compound  functional  interface energy [J/m²]
Sc5Pb3 on InAlP2(001)  ML-r2SCAN  -0.93
interface between Mg and GaSb(100)  ML-r2SCAN  0.04
YAg on InP(001)  ML-r2SCAN  -1.62
Sc3CoC4 on CdSe(000-1)  ML-r2SCAN  -1.28
ScRu on Si(001), with segregated Ca  ML-r2SCAN  -0.66
interface between IrSn and AlSb(110)  ML-r2SCAN  0.34
interface between TiC and AlGaN2(000-1)  ML-r2SCAN  -0.79
interface between Sc5Si3 and AlGaSb2(110)  ML-r2SCAN  0.23
interface between PtGe2 and ZnO(0001)  ML-r2SCAN  1.11
CuZn on Ge(110)  ML-r2SCAN  0.96
interface between Pd3Sn and InAlAs2(001)  ML-r2SCAN  0.58
Zr2Cu on AlGaSb2(001)  ML-r2SCAN  -0.28